Estimated by a model fitted to DFT

At the ML-predicted r2SCAN+rVV10 level, Fm-3m Co(100) on Pm-3m ZrRh3(100) shows a work of separation of 4.3 J/m².

According to ML-predicted r2SCAN+rVV10, Pm-3m CsCl(110) on Cc Cu2GeSe3(010) has a work of separation of 0.3 J/m².

According to ML-predicted r2SCAN+rVV10, cubic LaRu2(110) on top of cubic CsBr(110) (remark: this method failed a lab check: work of separation) has a work of separation of 0.6 J/m².

At the ML-predicted r2SCAN+rVV10 level, hexagonal Hf(10-10) on top of hexagonal Tl(10-10) shows a work of separation of 2.1 J/m².

At the ML-predicted r2SCAN+rVV10 level, P63/mmc Ru(10-10) on Pm-3n Nb3Sn(100) shows a work of separation of 4.9 J/m².

At the ML-predicted r2SCAN+rVV10 level, orthorhombic Cr3C(001) on top of tetragonal Ti5Se4(110) shows a work of separation of 2.4 J/m².

At the ML-predicted r2SCAN+rVV10 level, Pm-3m Ni3Si(110) on I4/mmm BaO2(001) (remark: this method failed a lab check: work of separation) shows a work of separation of 2.4 J/m².

At the ML-predicted r2SCAN+rVV10 level, Al(111) in contact with Li3PO4(010) (lithiophosphate type) (remark: this method failed a lab check: a work of adhesion's change between two substrates) shows a work of separation of 0.5 J/m².

According to ML-predicted r2SCAN+rVV10, hexagonal TiB2(0001) on top of cubic AlAs(111)B (remark: this method failed a lab check: work of separation) has a work of separation of 3.7 J/m².

According to ML-predicted r2SCAN+rVV10, tetragonal Si3Ge(112) [diamond structure (110)] on top of cubic MgSc2S4(110) has a work of separation of 1.1 J/m².

According to ML-predicted r2SCAN+rVV10, cubic LaS(100) on top of tetragonal PdS(001) (remark: this method failed a lab check: work of separation) has a work of separation of 2.4 J/m².

According to ML-predicted r2SCAN+rVV10, tetragonal HfH2(101) on top of hexagonal NbSi2(10-10) has a work of separation of 2.6 J/m².

According to ML-predicted r2SCAN+rVV10, Cmcm HfGe2(010) on Pm-3m ScAl3(100) has a work of separation of 2.5 J/m².

According to ML-predicted r2SCAN+rVV10, orthorhombic TiB(101) on top of hexagonal Sm(0001) has a work of separation of 3.1 J/m².

According to ML-predicted r2SCAN+rVV10, cubic RuTe2(100) on top of monoclinic Ag2SiS3(001) has a work of separation of 0.7 J/m².

According to ML-predicted r2SCAN+rVV10, R-3c LaCuO3(01-12) on Pa-3 RuS2(100) (remark: this method failed a lab check: work of separation) has a work of separation of 2.3 J/m².

According to ML-predicted r2SCAN+rVV10, cubic Mg2GeO4(111) on top of orthorhombic FeAs2(001) has a work of separation of 1.9 J/m².

At the ML-predicted r2SCAN+rVV10 level, cubic V3Si(100) on top of cubic Pt(110) shows a work of separation of 5.9 J/m².

At the ML-predicted r2SCAN+rVV10 level, hexagonal Ti5Si3(0001) on top of rhombohedral RbTbSe2(0001) (remark: this method failed a lab check: work of separation) shows a work of separation of 0.5 J/m².

According to ML-predicted r2SCAN+rVV10, cubic PtAl(110) on top of cubic Sc2O3(110) (remark: this method failed a lab check: work of separation) has a work of separation of 2.1 J/m².

At the ML-predicted r2SCAN+rVV10 level, cubic PdCu3(100) on top of hexagonal MoTe2(0001) (remark: this method failed a lab check: work of separation) shows a work of separation of 1.2 J/m².

According to ML-predicted r2SCAN+rVV10, cubic NbN(100) on top of cubic TbTe(100) has a work of separation of 1.2 J/m².

At the ML-predicted r2SCAN+rVV10 level, Pb(111) in contact with Si3N4(10−10) (α-silicon nitride structure) (remark: this method failed its lab check) shows a work of separation of 1.2 J/m².

According to ML-predicted r2SCAN+rVV10, Cr(110) in contact with PtCoO2(01−12) (delafossite type) (remark: this method has passed no lab check, and failed one on pairs that react) has a work of separation of 3.7 J/m².